Learned estimates of DFT results for real and hypothetical materials (not simulated directly).

We ran ML-r2SCAN+U on PbMnF4 (space group P-1) and found that its distance to the next conduction band of its spin is 0.56 eV. We ran ML-r2SCAN+rVV10 on C28H20Fe2Bi4O20Sr (space group P-1) and found that its distance to the next conduction band of its spin is 0.02 eV. When Ba2ScBeV3O13 (space group R-3) is calculated with ML-r2SCAN, the distance to the next conduction band of its spin is 0.24 eV. We ran ML-r2SCAN on CaCrO(AsO4) (space group P-1) and found that its distance to the next conduction band of its spin is 0.15 eV. We ran ML-r2SCAN+U on Ca3Co3Si2Ni4As4O26 (space group I4/m) and found that its distance to the next conduction band of its spin is 0.04 eV. When InMo4O8 (space group F-43m) is calculated with ML-r2SCAN, the distance to the next conduction band of its spin is 0.61 eV. When TlYNi2O7 (space group Imma) is calculated with ML-r2SCAN+U, the distance to the next conduction band of its spin is 0.19 eV. We ran ML-r2SCAN+U on Rb3V2Ni4O15 (space group Ima2) and found that its distance to the next conduction band of its spin is 0.02 eV.